{"compound": "triclinic C₂₀H₂₆CoBr₄O₈", "space_group": "P1̄, No. 2", "method": "ML-r²SCAN+rVV10", "hole effective mass [m_e]": 19}
{"compound": "Sr4Pb2WSeO12", "space_group": "P-1", "system": "(01-1) surface", "method": "ML-r²SCAN+rVV10", "E_surf [J/m2]": 0.8}
{"compound": "orthorhombic Co₂CaO₄", "space_group": "Cmcm, No. 63", "method": "ML-DFT-r2SCAN", "compression modulus [GPa]": 211}
{"compound": "Sc2PtGa", "space_group": "P4/mmm", "method": "ML-DFT-r2SCAN", "ωp [eV]": 4.7}
{"compound": "triclinic Ir₂Ni₄Ge", "space_group": "P1, No. 1", "method": "ML-DFT-r2SCAN", "ΔHf [eV/atom]": -0.1}
{"compound": "a-Hf–Zr–Nb–O (20.5 at.% Hf, 6.8 at.% Zr, 5.2 at.% Nb and 67.5 at.% O)", "method": "ML-r²SCAN with HSE06's shift", "remark": "a learned potential made the glass; this method failed a lab check", "predicted Eg (Tauc) [eV]": 4.4}
{"compound": "InAlP₂(001) with a PtPb₄ overlayer", "method": "ML-DFT-r2SCAN", "interfacial energy [J/m2]": 0.7}
{"compound": "tetragonal SnO₂", "space_group": "P4₂/mnm, No. 136", "system": "Ga(Sn) defect, in the growth limit that most favours this defect", "method": "ML-r²SCAN with HSE06 band edges", "remark": "further charges may be stable", "formation energy with the Fermi level at midgap [eV]": 1.7}